Surrogate-model predictions

Q: What does ML-predicted HSE06 give for a nearest-neighbor pair of a Mn_i interstitial and a hydrogen interstitial in m-ZrO2 (remark: shallow levels aren't counted)?
A: The +1/0 level relative to the VBM is 3.71 eV.

Task: estimate the surrogate HSE06 result for S at a site normally held by Si and the Ag-on-Si substitution on neighbouring sites in silicon (remark: shallow levels aren't counted).
Answer: transition level above valence band (+2/+1) 0.02 eV

Task: estimate the ML-estimated HSE06 result for Ga on the P sublattice and one F atom in place of a host P atom on neighbouring sites in zinc-blende InP (remark: shallow levels aren't counted).
Answer: transition level above valence band (+3/+2) 0.01 eV

Task: estimate the surrogate HSE06 result for a S atom occupying a P site next to an extra, interstitial Be atom in zinc-blende GaP (F-43m) (remark: shallow levels aren't counted).
Answer: transition level above valence band (+3/+1) 0.56 eV

Task: estimate the ML-predicted HSE06 result for F substituting for O next to substitutional Fe on the Si sublattice in α-quartz SiO2 (remark: shallow levels aren't counted).
Answer: 0/-2 thermodynamic level (from VBM) 6.44 eV

Q: What does surrogate HSE06 give for the nearest-neighbour pair of Re on the Ga sublattice and a single Ge atom replacing Ga in monoclinic Ga2O3 (remark: shallow levels aren't counted)?
A: The thermodynamic +2/+1 level above the valence band is 3.25 eV.

Q: What does ML-estimated HSE06 give for La on Zr's site next to Li on Zr's site in HfZrO4 (Pc) (an ordered alloy) (remark: shallow levels aren't counted)?
A: The -2/-4 level, VBM-referenced is 2.05 eV.

Q: What does ML-estimated HSE06 give for an interstitial N atom and Sc occupying one Si site side by side in 4H-SiC (remark: shallow levels aren't counted)?
A: The transition level for -1/-2 relative to the VBM is 2.47 eV.

Task: estimate the surrogate HSE06 result for an extra, interstitial Li atom beside a F interstitial in monoclinic HfO2 (remark: shallow levels aren't counted).
Answer: ε(0/-2) − E_V 5.68 eV

Task: estimate the estimated HSE06 result for silver on the aluminum site next to sulfur in place of one arsenic atom in zinc-blende AlAs (F-43m) (remark: shallow levels aren't counted).
Answer: thermodynamic 0/-1 level above the valence band 0.77 eV

Q: What does surrogate HSE06 give for Li on Ga's site next to Nb on In's site in InGaZnO4 (P2/m) (an ordered alloy) (remark: shallow levels aren't counted)?
A: The thermodynamic +2/+1 level above the valence band is 0.16 eV.

Task: estimate the surrogate HSE06 result for the nearest-neighbour pair of one As atom in place of a host C atom and a single Mo atom replacing C in cubic diamond (C) (remark: shallow levels aren't counted).
Answer: thermodynamic charge transition level (+3/+2) from the valence band 0.87 eV